Ag in P63/mmc, #194, dilute In dopant by ML-r2SCAN → heat of solution from its element -0.25 eV
NdRhSO6 in P-31c, #163 by ML-r2SCAN (remark: without LO-TO splitting) → top optical phonon 866 cm-1
RaCd2O3 in Pmmn, #59 by ML-r2SCAN → hole mass 1.10 m_e
TiCO4 in Pnma, #62 by ML-r2SCAN → hole mass 2.88 m_e
Sr5Al6O14 in P21/c, (100) surface, from the bulk band edges by ML-HSE06 → ionization energy 6.06 eV
Pa7Mn15GeS14 in R-3m, #166 by ML-r2SCAN, quasi-harmonic to first order → mean linear thermal expansion at 300 K by r2SCAN 12.6 10⁻⁶/K
Cs4KZn3F12 in Im-3m, #229 by ML-HSE06 → estimated band gap 0.00 eV
Li2ScF5 in Cmcm by ML-r2SCAN → hole mass 5.7 m_e
BaSrIn2Se5 in Pna21, #33 by ML-r2SCAN → energy of formation -1.47 eV/atom
junction between SrTi0.25Sn0.75O3 and KNbO3, strained to NdScO3 (001) by an ML model of a dielectric-dependent hybrid + SOC (remark: this method failed a lab check) → electron barrier from the first layer into the second -1.82 eV
ZnAl2SiN4 in Pna21, (010) surface by ML-RPBE → adsorption energy of H by RPBE -0.22 eV
Fe2O3 in Cmc21, #36, (1 1 0) slab by ML-r2SCAN+U → ionization energy 7.22 eV